ML-r2SCAN gives Ba3MgCu (P21/m) a formation energy of 0.0 eV/atom.